These calculated values have been blurred a little, so none is exact

With approximate HSE, we obtain for the complex formed by a substitutional Si impurity at the As site and an interstitial H atom in ZB gallium arsenide an association energy (neutral pair from neutral constituents, positive if bound) of 2.34 eV.
Calculations on the complex formed by a substitutional Al impurity at the Zr site and a substitutional La impurity at the Hf site in ordered Hf0.5Zr0.5O2 (Pc) (atomically ordered alloy) with approximate HSE (remark: the host may rearrange around Al_Zr–La_Hf(0)) yield an association energy (neutral pair from neutral constituents, positive if bound) of 1.7 eV.
Calculations on the complex formed by a substitutional Si impurity at the Al site and the La vacancy in rhombohedral perovskite lanthanum aluminate with approximate HSE (remark: the host may rearrange around Si_Al–v_La(+2); a lower state of Si_Al–v_La(+2) may be missing) yield an association energy (Si_Al⁺ + V_La⁺ ⇌ (Si_Al-V_La)²⁺, positive if bound) of 0.6 eV.
With approximate HSE, we obtain for the complex formed by a substitutional Al impurity at the Ga site and the Ga vacancy in beta-gallium oxide (remark: Al_Ga–v_Ga can rearrange into a lower defect; v_Ga can rearrange into a lower defect) an association energy (Al_Ga⁰ + V_Ga⁰ ⇌ (Al_Ga-V_Ga)⁰, positive if bound) of 0.3 eV.